Read every value below as a machine-learned estimate of what the stated method would give, not as a calculation or measurement. Some random noise has been added.

The predicted pair binding strength (energy by which the neutral pair lies below its separate neutral constituents) for monolayer MoSe2 containing the Mn-on-Mo substitution and Br occupying one Se site as nearest neighbours, using ML-HSE06, is 1.7 eV.
For Ir(001) on RuO2(110) (rutile structure) with 0.45 ML of Cl where the two meet (remark: not checked against measurements), the impurity-modified work of separation expected from ML-r2SCAN is 0.11 J/m2.
In the case of a layer of Pd(001) on a substrate of W-ended W2B(001) (CuAl2 structure) with 0.44 ML of N sandwiched between them (remark: this method has passed no lab check, and failed one on pairs that react), the work of separation (relaxed separated slabs minus the joined interface, per unit area, with the impurity on its preferred side) from ML-r2SCAN+rVV10 is 3.1 J/m2.
The ML-r2SCAN+rVV10 result for the work of adhesion (energy per area to part the interface into relaxed surfaces, leaving the impurity where the energy is lower) of the Cu(111)-on-tetragonal zirconia-type ZrO2(101) interface carrying Cl at a dose of 6.6e14 cm^-2 (remark: this method failed a lab check: a work of adhesion's change between two substrates) is 0.4 J/m².
Property: pair stabilization energy (energy saved by combining two neutral defects into a neutral complex); system: an interstitial B atom immediately neighbouring interstitial Al in SiGe (F-43m); ML-HSE06 value: about 1.90 eV.
Note on the first-neighbour pair formed by a single Mo interstitial and Mo occupying one Ge site in germanium: defect binding energy (pair and separate parts all uncharged, positive means bound) with ML-HSE06 is 2.2 eV.
Entry for a defect pair in zinc-blende AlAs with one C atom in place of a host As atom next to a single Na atom replacing Al: ML-HSE06 binding energy (separated minus paired, all defects neutral) = 0.6 eV.
If ML-HSE06 is used for substitutional In adjacent to one Hf atom in an interstitial position in Si, the resulting pair binding energy (neutral charge states, negative if unbound) is 2.2 eV.
The ML-r2SCAN value of the interfacial segregation energy for a single Mo interstitial at the interface between Ti2AlN and Si(001) (remark: an idealized interface) is -2.36 eV.
In the ML-HSE06 description of a single W atom replacing Mo adjacent to substitutional Sc on the Mo site in bulk 2H-MoS2, the binding energy (neutral pair relative to its separate neutral parts, positive if bound) is 0.8 eV.
In this work, the segregation energy (final minus initial energy as the dopant leaves the semiconductor interior for the best interface site) for an extra W atom between lattice sites at the buried interface of Re-covered Si(110) (remark: an idealized interface) at the ML-r2SCAN level is about -2.0 eV.
In the case of the La(111)-on-rock salt-type TaC(110) interface carrying an amount of Cl equivalent to 1.43 ML (remark: this method has passed no lab check, and failed one on pairs that react), the impurity-modified work of separation from ML-r2SCAN+rVV10 is 2.2 J/m2.
Note on an interstitial Zn atom at the buried interface of Y5Ge3-covered Si(111) (remark: an idealized interface): dopant segregation energy with ML-r2SCAN is -2.0 eV.
